Machine-learning estimates, not calculations

At the ML-estimated r2SCAN+rVV10 level, tetragonal In(001) on top of trigonal SrSb2O6(10-12) (remark: this method failed a lab check: work of separation) shows a work of separation of 1.25 J/m².

According to ML-estimated r2SCAN+rVV10, hexagonal Sm(0001) on top of hexagonal Pd2Si(0001) has a work of separation of 3.42 J/m².

According to ML-estimated r2SCAN+rVV10, Fm-3m PaAs(100) on Pnma SrSnO3(010) (remark: this method failed a lab check: work of separation) has a work of separation of 2.97 J/m².

According to ML-estimated r2SCAN+rVV10, P63/mmc Ti3SiC2(0001) on Fm-3m Rb2O(111) (remark: this method failed a lab check: work of separation) has a work of separation of 0.65 J/m².

At the ML-estimated r2SCAN+rVV10 level, Fe(110) on NiSi2(111) (fluorite structure) (remark: this method has passed no lab check, and failed one on pairs that react) shows a work of separation of 3.65 J/m².

At the ML-estimated r2SCAN+rVV10 level, cubic NaBr(110) on top of orthorhombic Sr3P4(100) shows a work of separation of 0.49 J/m².

According to ML-estimated r2SCAN+rVV10, cubic Ta(110) on top of cubic Yb(100) has a work of separation of 2.35 J/m².

According to ML-estimated r2SCAN+rVV10, orthorhombic NaAlF4(010) on top of tetragonal MgF2(110) has a work of separation of 0.34 J/m².

According to ML-estimated r2SCAN+rVV10, cubic ScPd3(100) on top of hexagonal WSe2(0001) (remark: this method failed a lab check: work of separation) has a work of separation of 1.31 J/m².

At the ML-estimated r2SCAN+rVV10 level, cubic PtIn2(110) on top of tetragonal Zr3GeO8(101) (remark: this method failed a lab check: work of separation) shows a work of separation of 1.29 J/m².

At the ML-estimated r2SCAN+rVV10 level, tetragonal Hf3Ge2(100) on top of cubic LaH2(110) shows a work of separation of 1.72 J/m².

According to ML-estimated r2SCAN+rVV10, cubic Nb3Te(100) on top of rhombohedral BaTiF6(10-10) (remark: this method failed a lab check: work of separation) has a work of separation of 0.77 J/m².

According to ML-estimated r2SCAN+rVV10, P63/mmc Os(10-10) on Pm-3m LaZn(111) has a work of separation of 3.79 J/m².

According to ML-estimated r2SCAN+rVV10, I-42d CuGaTe2(103) on P213 FeSi(110) has a work of separation of 1.6 J/m².

According to ML-estimated r2SCAN+rVV10, Pm-3m TbHg(100) on Pnma NaMgF3(001) (remark: this method failed a lab check: work of separation) has a work of separation of 0.87 J/m².

According to ML-estimated r2SCAN+rVV10, hexagonal ThNi2(10-11) on top of tetragonal RuO2(100) has a work of separation of 3.75 J/m².

According to ML-estimated r2SCAN+rVV10, Pm-3m Ni3Si(110) on Fm-3m PbS(110) (remark: this method failed a lab check: work of separation) has a work of separation of 2.25 J/m².

According to ML-estimated r2SCAN+rVV10, hexagonal TiB2(10-12) on top of cubic Pd(100) has a work of separation of 4.73 J/m².

According to ML-estimated r2SCAN+rVV10, monoclinic Nb6C5(021) on top of orthorhombic ScSi(010) has a work of separation of 2.57 J/m².

According to ML-estimated r2SCAN+rVV10, cubic NbRh3(110) on top of orthorhombic AuSn4(010) has a work of separation of 3.37 J/m².

At the ML-estimated r2SCAN+rVV10 level, Fm-3m ScSb(100) on Fm-3m Ag(111) shows a work of separation of 1.37 J/m².

According to ML-estimated r2SCAN+rVV10, the Sc(0001)/ZnTiO3(0001) interface (remark: this method failed a lab check: a work of adhesion's change between two substrates) has a work of separation of 3.6 J/m².

According to ML-estimated r2SCAN+rVV10, hexagonal Ru(0001) on top of cubic Ca(100) has a work of separation of 2.44 J/m².

According to ML-estimated r2SCAN+rVV10, tetragonal BaTiO3(110) on top of cubic CrN(100) has a work of separation of 1.37 J/m².

At the ML-estimated r2SCAN+rVV10 level, cubic RhSi(110) on top of cubic RbF(100) (remark: this method failed a lab check: work of separation) shows a work of separation of 0.54 J/m².

According to ML-estimated r2SCAN+rVV10, monoclinic BiScO3(010) on top of orthorhombic LaInO3(100) has a work of separation of 2.08 J/m².

According to ML-estimated r2SCAN+rVV10, orthorhombic PtGe2(110) on top of hexagonal Ru(10-10) has a work of separation of 3.36 J/m².

At the ML-estimated r2SCAN+rVV10 level, cubic AgI(110) on top of orthorhombic LiC(101) shows a work of separation of 0.35 J/m².

According to ML-estimated r2SCAN+rVV10, cubic CoGa(110) on top of cubic YPd3(111) has a work of separation of 3.05 J/m².

At the ML-estimated r2SCAN+rVV10 level, P-3c1 Mg4Nb2O9(0001) on Pnma SnS(100) shows a work of separation of 0.55 J/m².

According to ML-estimated r2SCAN+rVV10, hexagonal TaGe2(0001) on top of cubic VN(100) has a work of separation of 1.98 J/m².

At the ML-estimated r2SCAN+rVV10 level, hexagonal YB2(11-20) on top of tetragonal AgGaS2(103) (remark: this method failed a lab check: work of separation) shows a work of separation of 2.45 J/m².